# ML estimates for real and hypothetical materials

Task: estimate the ML-r2SCAN result for As<sub>2</sub>NiPrSb<sub>3</sub>Zr<sub>5</sub> (P2<sub>1</sub>/m, #11) (remark: 4f levels left out).
Answer: estimated band gap 0.0 eV

Q: What does ML-r2SCAN+rVV10 with HSE06 band edges give for tetragonal Bi<sub>2</sub>OS<sub>2</sub>(001) deposited on cubic GaAs(100), lattice match 2?
A: The valence-band offset (film minus the substrate) is -1.3 eV.

Task: estimate the ML model of a learned potential result for amorphous Sb19Sn11Te70.
Answer: density (d) 6.1 g/cm3

Task: estimate the ML-r2SCAN+rVV10 result for a cubic CoAl<sub>2</sub>O<sub>4</sub>(110)/cubic RuSi(110) stack (remark: this method failed a lab check).
Answer: interfacial work of separation 1.8 J/m^2

Task: estimate the ML-HSE06 with spin–orbit coupling result for the In<sub>0.3125</sub>Ga<sub>0.6875</sub>As<sub>0.75</sub>Sb<sub>0.25</sub>–InP heterointerface on a (110) InP substrate (remark: this method failed a lab check).
Answer: valence-band offset (first layer minus the second layer) 0.7 eV

Task: estimate the ML-r2SCAN+rVV10 result for 1L-SnS<sub>2</sub>/Al(110).
Answer: work per unit area to rigidly separate the interface 7.6 J/m^2

Task: estimate the ML-r2SCAN+U result for ClFeO<sub>5</sub>(100) surface (C2/c, #15).
Answer: specific surface energy 0.1 J/m^2

Task: estimate the ML-r2SCAN result for AgCuAsO4 (I4mm).
Answer: electron effective mass 5 m₀

Q: What does ML-r2SCAN+rVV10 with HSE06 band edges give for the Re(0001)–bismite-structured Bi<sub>2</sub>O<sub>3</sub>(−101) interface?
A: The E<sub>c</sub> − E<sub>F</sub> at the interface is 1.3 eV.

Q: What does ML-PBEsol with spin–orbit coupling give for Ag<sub>2</sub>HgIn (Fm-3m, #225)?
A: The ρ(300 K) is 9 micro-ohm cm.

Q: What does ML-r2SCAN+rVV10 with HSE06 band edges give for monolayer ZrNCl on Fe(110) (remark: this method failed a lab check)?
A: The E<sub>c</sub> − E<sub>F</sub> at the interface is 0.1 eV.

Q: What does ML-r2SCAN give for Ca<sub>3</sub>K<sub>2</sub>Te<sub>4</sub> (P1, #1)?
A: The ε<sub>∞</sub> is 4.5.